This document contains no calculations or measurements, only machine-learned estimates of what each named method would give. Some random noise has been added.

Applied to the CZn2V complex in diamond cubic Si (Fd-3m) (remark: all defects neutral), surrogate HSE06 hybrid DFT gives the total vacancy-dopant binding energy as 4.0 eV.
If you need the relaxed work of separation (cost per unit area of detaching the film, with the impurity on the more favourable face) for silver(111) deposited over oxygen impurities at 5.2e14 cm⁻² on titanium dioxide (110) (rutile type) (remark: this method failed a lab check: a work of adhesion's change between two substrates), surrogate r2SCAN+rVV10 gives 1.7 J m-2.
The surrogate r2SCAN meta-GGA data give the work of adhesion (energy per area to part the interface into relaxed surfaces, leaving the impurity where the energy is lower) for the niobium(110)/rock salt-structured sodium chloride (110) junction incorporating 5.3 atoms of hydrogen per square nanometre (remark: not checked against measurements) as 0.26 J m-2.
The relaxed work of adhesion obtained with surrogate r2SCAN+rVV10 for a film of zirconium(0001) on FeB-structured titanium monosilicide (110) with 8.1 atoms of carbon per square nanometre at the interface (remark: this method has passed no lab check, and failed one on pairs that react) is about 2.54 J m-2.
Here the E_bind (positive means attraction) for neutral pair from neutral constituents for a pair made of a H interstitial defect and a Sb-for-S substitution in 2H-molybdenum disulfide (P6_3/mmc, hexagonal) is given by surrogate HSE06 hybrid DFT as about 1.36 eV.
For the E_bind (neutral defects, positive means attraction) of Ga-site Cr neighboring interstitial Sc (Cr_Ga–Sc_i) in alpha-gallium mononitride, surrogate HSE06 hybrid DFT yields 1.0 eV.
The entry for the sodium-yttrium pair (Na_Si–Y_Si) in Si records the surrogate HSE06 hybrid DFT binding energy (positive if they attract) (between neutral defects) as about 2.96 eV.
The entry for substitutional selenium at the plane of contact between IrGe (MnP type) and silicon(111) (remark: an idealized interface) records the surrogate r2SCAN meta-GGA segregation energy (energy change on moving the dopant from inside the semiconductor to its most stable interface site) as -1.0 eV.
If surrogate r2SCAN+rVV10 is used for yttrium(0001) bonded to anti-CdI2-structured tantalum hemicarbide (01-11) with 7.2e14 chlorine atoms per square centimetre in between (remark: this method has passed no lab check, and failed one on pairs that react), the resulting work of separation (relaxed separated slabs minus the joined interface, per unit area, with the impurity on its preferred side) is about 0.6 J m-2.
The surrogate HSE06 hybrid DFT prediction for the association energy for neutral pair from neutral constituents (positive if bound) of the complex formed by an interstitial S atom and an interstitial Ni atom in rhombohedral lanthanum aluminum oxide is 3.7 eV.
Checked the surrogate HSE06 hybrid DFT pair binding energy (energy cost of separating the pair) for neutral pair from neutral constituents for the Sn-vacancy pair (SnSi–VSi) in 4H-SiC and got 0.0 eV.
In the case of a pair made of Pt on a lattice site and Bi on a lattice site in germanium, the pair binding energy for neutral pair from neutral constituents (positive means attraction) from surrogate HSE06 hybrid DFT is about 1.1 eV.
We consider magnesium occupying one Ge site placed at the AuZn-on-germanium(001) interface (remark: an idealized interface), for which the surrogate r2SCAN meta-GGA dopant segregation energy is -1.91 eV.
Result for an interface between tungsten and germanium(001) containing one nitrogen atom in place of a host Ge atom (remark: an idealized interface), surrogate r2SCAN meta-GGA level, minimum segregation energy (interface minus semiconductor interior, at the most favourable site): -2.7 eV.
For a system consisting of iridium(111) deposited over 0.38 ML of hydrogen on scheelite-structured calcium tungstate (001) (remark: not checked against measurements), the surrogate r2SCAN meta-GGA work of separation after relaxation is about 0.05 J m-2.
